Approximate values from a learned model for possibly hypothetical materials (not simulated directly)

- (010) YAlTe3 surface [Cc, monoclinic]: ML-r2SCAN valence band maximum below the vacuum level 5.5 eV